| compound | symmetry | system | functional | result |
|---|---|---|---|---|
| BaCaAl2F10 | I4/mmm | 300 K | ML-r²SCAN | frequency at 90% cumulative lattice thermal conductivity 300 1/cm |
| Lu3TiO3 | C2/m | - | ML-r²SCAN | vibrational free energy at 1000 K -307 meV atom⁻¹ |